Surrogate-model predictions for real and hypothetical materials

Calculations on amorphous Sb37Ga31Sn26Si6 oxide with ML-r2SCAN+rVV10 (remark: a learned potential made the glass) yield a density ρ of 5.7 g/cm³.
Calculations on amorphous La71Ta24Hf5 oxide with ML-r2SCAN+rVV10 (remark: a learned potential made the glass) yield a density ρ of 6.9 g/cm³.
With ML-r2SCAN+rVV10, we obtain for amorphous La42Si31Hf15Ba12 oxide (remark: a learned potential made the glass) a density ρ of 5.6 g/cm³.
Calculations on a-B$_{10}$Fe$_{82}$Hf$_{8}$ with ML-DFT-r2SCAN (remark: a learned potential made the glass) yield a density ρ of 8.5 g/cm³.
With ML-r2SCAN+rVV10, we obtain for amorphous Mg47Se53 (remark: a learned potential made the glass) a density ρ of 3.7 g/cm³.
With ML-r2SCAN+rVV10, we obtain for glassy Te$_{0.78}$Pb$_{0.22}$O$_{1.78}$ (remark: a learned potential made the glass) a density ρ of 6.2 g/cm³.
Calculations on amorphous Sb26Sn74 with ML-r2SCAN+rVV10 (remark: a learned potential made the glass) yield a density ρ of 6.1 g/cm³.
Calculations on amorphous Ge48Sb16Se36 with ML-r2SCAN+rVV10 (remark: a learned potential made the glass) yield a density ρ of 5.1 g/cm³.
With ML-r2SCAN+rVV10, we obtain for glassy Al$_{0.43}$P$_{0.32}$La$_{0.25}$O$_{1.82}$ (remark: a learned potential made the glass) a density ρ of 3.8 g/cm³.
Calculations on a-Ca$_{70}$Mo$_{9}$Si$_{8}$Ti$_{13}$ with ML-DFT-r2SCAN (remark: a learned potential made the glass) yield a density ρ of 2.1 g/cm³.
Calculations on glassy LaHfO$_{x}$N$_{y}$ (La:Hf = 60:40, O:N = 74:26) with ML-r2SCAN+rVV10 (remark: a learned potential made the glass) yield a density ρ of 7.4 g/cm³.
With ML-r2SCAN+rVV10, we obtain for glassy B$_{0.52}$La$_{0.48}$O$_{1.5}$ (remark: a learned potential made the glass) a density ρ of 4.8 g/cm³.
With ML-r2SCAN+rVV10, we obtain for glassy As$_{16}$Ge$_{20}$Se$_{64}$ (remark: a learned potential made the glass) a density ρ of 4.2 g/cm³.
Calculations on a-In$_{82}$Pt$_{18}$ with ML-r2SCAN+rVV10 (remark: a learned potential made the glass) yield a density ρ of 8.0 g/cm³.
Calculations on glassy In$_{0.75}$Sn$_{0.12}$Ga$_{0.07}$Zn$_{0.06}$O$_{1.53}$ with ML-r2SCAN+rVV10 (remark: a learned potential made the glass) yield a density ρ of 6.7 g/cm³.
Calculations on glassy Ge$_{51}$Sb$_{22}$Se$_{11}$Te$_{16}$ with ML-r2SCAN+rVV10 (remark: a learned potential made the glass) yield a density ρ of 5.5 g/cm³.
Calculations on glassy SiAlLaO$_{x}$N$_{y}$ (Si:Al:La = 52:29:19, O:N = 42:58) with ML-r2SCAN+rVV10 (remark: a learned potential made the glass) yield a density ρ of 3.9 g/cm³.
Calculations on glassy SiYGaO$_{x}$N$_{y}$ (Si:Y:Ga = 70:26:4, O:N = 52:48) with ML-r2SCAN+rVV10 (remark: a learned potential made the glass) yield a density ρ of 3.6 g/cm³.
With ML-r2SCAN+rVV10, we obtain for glassy In$_{0.43}$Zn$_{0.43}$Mg$_{0.14}$O$_{1.215}$ (remark: a learned potential made the glass) a density ρ of 6.0 g/cm³.
Calculations on glassy SiBGaO$_{x}$N$_{y}$ (Si:B:Ga = 60:27:13, O:N = 72:28) with ML-r2SCAN+rVV10 (remark: a learned potential made the glass) yield a density ρ of 2.6 g/cm³.
Calculations on glassy HfSiWO$_{x}$N$_{y}$ (Hf:Si:W = 46:40:14, O:N = 80:20) with ML-r2SCAN+rVV10 (remark: a learned potential made the glass) yield a density ρ of 6.5 g/cm³.
Calculations on glassy As$_{21}$Ge$_{20}$Si$_{19}$Ta$_{40}$ with ML-r2SCAN+rVV10 (remark: a learned potential made the glass) yield a density ρ of 10.1 g/cm³.
With ML-r2SCAN+rVV10, we obtain for glassy SiSrO$_{x}$N$_{y}$ (Si:Sr = 84:16, O:N = 67:33) (remark: a learned potential made the glass) a density ρ of 2.9 g/cm³.
Calculations on glassy B$_{0.51}$Si$_{0.3}$P$_{0.19}$O$_{1.84}$ with ML-r2SCAN+rVV10 (remark: a learned potential made the glass) yield a density ρ of 2.1 g/cm³.